| crystal | space group | functional | low-frequency dielectric constant |
|---|---|---|---|
| Sc2SbPS6 | Amm2 | ML-r2SCAN and r2SCAN+rVV10 | 14.0 |
| Y2BaO4 | I4/mmm | ML-r2SCAN and HSE06 | 30.7 |
| Ho2CCl2 | P-3m1 | ML-r²SCAN | 25.0 |
| triclinic C2H9N4O4PS | P-1, No. 2 | ML-r2SCAN+rVV10 and HSE06 | 4.47 |
| monoclinic CdO6Sr2U | P21/c, No. 14 | ML-r²SCAN | 15.3 |
| trigonal CrGaO6W | P-31c, No. 163 | ML-r2SCAN+U and HSE06 | 24.3 |
| orthorhombic FeNd3O6 | Cmc21, No. 36 | ML-r2SCAN+U, with HSE06's ε∞ | 14.5 |
| monoclinic CrO3Zn | C2/c, No. 15 | ML-PBEsol+U | 24.8 |
| tetragonal Cu4Te4Ti | I-42m, No. 121 | ML-r²SCAN | 12.4 |
| rhombohedral CsHNO2P | R-3, No. 148 | ML-r²SCAN | 5.98 |
| AgMg2InS4 | Cm | ML-r²SCAN | 8.3 |
| orthorhombic ordered ZnTe0.75S0.25 | Pmn21, No. 31 | ML-r2SCAN and r2SCAN+rVV10 | 10.0 |
| triclinic Cs3Hf2KO6 | P-1, No. 2 | ML-HSE | 11.2 |
| monoclinic O5TaV | Cc, No. 9 | ML-r2SCAN+U | 27.7 |
| monoclinic O16Re2W3 | C2, No. 5 | ML-r2SCAN+U+rVV10 and HSE06 | 13.8 |
| KCr3Ir2S8 | C2/m | ML-r²SCAN | 13.8 |
| monoclinic F5LiTc | C2/c, No. 15 | ML-r²SCAN | 6.15 |
| MgAg32PoTe7Se7O32 | P213 | ML-r²SCAN | 14.3 |
| tetragonal Hf15O32Si | P-4m2, No. 115 | ML-r2SCAN+U+rVV10, with HSE06's ε∞ | 29.9 |
| Ag2NiTi2S6 | P1 | ML-r²SCAN | 28.3 |
| SrCu3O2 | P-3m1 | ML-r²SCAN | 10.1 |
| Ca2Pb2CuFeO6 | Pnc2 | ML-r2SCAN+U and HSE06 | 22.2 |
| Ra2ScNb3GeO13 | Cc | ML-r²SCAN | 28.5 |
| orthorhombic InRhS3 | Ama2, No. 40 | ML-r2SCAN and r2SCAN+rVV10 | 12.4 |
| rhombohedral CaO6WZn2 | R3, No. 146 | ML-r²SCAN | 27.1 |
| tetragonal As8BBeGa5Si | P-42m, No. 111 | ML-r2SCAN and r2SCAN+rVV10 | 12.5 |
| Cu2Al2Te3S | C2 | ML-r²SCAN | 9.9 |
| trigonal Ca9Er2O18Rh3Sm | P-3, No. 147 | ML-r²SCAN | 15.5 |
| tetragonal AcAgCaS2Se | P-4, No. 81 | ML-r2SCAN and r2SCAN+rVV10 | 15.9 |
| Co(NF3)2Br | C2/c | ML-r2SCAN and r2SCAN+rVV10 | 4.61 |
| monoclinic As3FSe7 | Cm, No. 8 | ML-r²SCAN | 12.2 |
| orthorhombic GaLaO3 | Imma, No. 74 | ML-r2SCAN+U and PBEsol+U | 30.2 |